Estimated by a model fitted to DFT

formula & space group & system & theory & remark & result \\
\hline
cubic diamond (C) & - & Nb–C defect pair (Nb$_{\mathrm{C}}$–C$_{\mathrm{i}}$) & ML-hybrid DFT (HSE06) & - & binding energy (positive if they attract) (Fermi level at mid-gap) 3.18 eV \\
wurtzite AlN & - & As–Ge defect pair (As$_{\mathrm{N}}$–Ge$_{\mathrm{Al}}$) & ML-estimated hybrid DFT (HSE06) & shallow levels aren't counted & transition level above valence band (+3/+2) 0.04 eV \\
theta-Al$_2$O$_3$ & - & Ca–Si defect pair (Ca$_{\mathrm{Al}}$–Si$_{\mathrm{Al}}$) & surrogate hybrid DFT (HSE06) & shallow levels aren't counted & transition level above valence band (0/-2) 6.52 eV \\
zirconium oxide ZrO$_2$ & P4$_2$/nmc, #137 & interstitial Ru (Ru$_{\mathrm{i}}$) diffusion, tetragonal, q=0 & surrogate DFT (r2SCAN) & - & migration barrier 1.79 eV \\
copper oxide Cu$_2$O & Pn$\bar{3}$m, #224 & Sr–Ni defect pair (Sr$_{\mathrm{Cu}}$–Ni$_{\mathrm{i}}$) & ML-predicted hybrid DFT (HSE06) & - & binding energy (positive if they attract) (Fermi level at the valence band's top) -0.57 eV \\
tungstenite (WS$_2$) & P6$_3$/mmc, #194 & Ti–Y defect pair (Ti$_{\mathrm{W}}$–Y$_{\mathrm{W}}$) & ML-estimated hybrid DFT (HSE06) & - & binding energy (positive if they attract) (between neutral defects) 0.59 eV \\
ferroelectric orthorhombic HfO$_2$ & - & Lu–Co defect pair (Lu$_{\mathrm{Hf}}$–Co$_{\mathrm{i}}$) & ML-estimated hybrid DFT (HSE06) & shallow levels aren't counted & transition level above valence band (-3/-4) 5.97 eV \\
diamond-cubic Ge & - & H at an interstitial site complexed with vanadium at an interstitial site & ML-hybrid DFT (HSE06) & - & binding energy (positive if they attract) (Fermi level at the valence band's top) 0.83 eV \\
indium gallium zinc oxide InGaZnO$_4$ & P2/m, #10 & Al–As defect pair (Al$_{\mathrm{Zn}}$–As$_{\mathrm{O}}$), ordered alloy & ML-predicted hybrid DFT (HSE06) & shallow levels aren't counted & transition level above valence band (+2/+1) 1.41 eV \\
zincblende GaAs & F$\bar{4}$3m, #216 & F–vacancy defect pair (F$_{\mathrm{As}}$–V$_{\mathrm{Ga}}$) & ML-hybrid DFT (HSE06) & shallow levels aren't counted & transition level above valence band (0/-1) 0.25 eV \\
beta-Ga$_2$O$_3$ & - & Li–C defect pair (Li$_{\mathrm{Ga}}$–C$_{\mathrm{i}}$) & surrogate hybrid DFT (HSE06) & shallow levels aren't counted & transition level above valence band (+2/+1) 1.19 eV \\
titanium oxide TiO$_2$ & P4$_2$/mnm, #136 & diffusion of Ti-site Re via Ti vacancies, rutile, q=-1 & ML-estimated DFT (r2SCAN) & - & migration barrier 2.43 eV \\
hafnium zirconium oxide HfZrO$_4$ & Pc, #7 & vacancy–O defect pair (V$_{\mathrm{Hf}}$–O$_{\mathrm{i}}$), ordered alloy & ML-predicted hybrid DFT (HSE06) & shallow levels aren't counted & transition level above valence band (+2/0) 1.05 eV \\
rhombohedral LaAlO$_3$ & - & W–vacancy defect pair (W$_{\mathrm{Al}}$–V$_{\mathrm{La}}$) & surrogate hybrid DFT (HSE06) & - & binding energy (positive if they attract) (W_Al(+1) + v_La(-3) → W_Al–v_La(-2)) 0.72 eV \\
alpha-quartz GeO2 & P3121 & In on Ge's site next to interstitial Na & ML-hybrid DFT (HSE06) & - & binding energy (positive if they attract) (In_Ge(-1) + Na_i(+1) → In_Ge–Na_i(0)) 0.97 eV \\
wurtzite GaN & P6$_3$mc, #186 & H at an interstitial site complexed with vanadium at an interstitial site & surrogate hybrid DFT (HSE06) & - & binding energy (positive if they attract) (H_i(+1) + vanadium_i(+3) → H_i–vanadium_i(+4)) -1.05 eV \\
c-Si & - & Pd–K defect pair (Pd$_{\mathrm{Si}}$–K$_{\mathrm{i}}$) & surrogate hybrid DFT (HSE06) & shallow levels aren't counted & transition level above valence band (0/-1) 0.99 eV \\
4H-SiC & P6$_3$mc, #186 & As–vacancy defect pair (As$_{\mathrm{C}}$–V$_{\mathrm{C}}$) & ML-estimated hybrid DFT (HSE06) & - & binding energy (positive if they attract) (between neutral defects) 2.08 eV \\
wurtzite ZnO & - & Na–P defect pair (Na$_{\mathrm{Zn}}$–P$_{\mathrm{O}}$) & surrogate hybrid DFT (HSE06) & shallow levels aren't counted & transition level above valence band (+6/+5) 0.07 eV \\
alpha-quartz SiO2 & P3221 & N on O's site next to Te on O's site & ML-estimated hybrid DFT (HSE06) & - & binding energy (positive if they attract) (N_O(+1) + Te_O(+1) → N_O–Te_O(+2)) 1.92 eV \\
tantalum nitride TaN & P$\bar{6}$m2, #187 & diffusion of N-site Ni via N vacancies, WC-type & ML-DFT (r2SCAN) & - & migration barrier 4.32 eV \\
h-BN & - & S–Ni defect pair (S$_{\mathrm{N}}$–Ni$_{\mathrm{i}}$) & surrogate hybrid DFT (HSE06) & - & binding energy (positive if they attract) (S_N(+1) + Ni_i(+1) → S_N–Ni_i(+2)) -1.13 eV \\
ZnTe & F-43m & Ga migration by the interstitial mechanism, zinc-blende, charge +3 & surrogate DFT (r2SCAN) & - & migration barrier 1.06 eV \\
La2O3 & P-3m1 & Ta migration by the interstitial mechanism, hexagonal, charge +3 & surrogate hybrid DFT (HSE06) & - & migration barrier 1.94 eV \\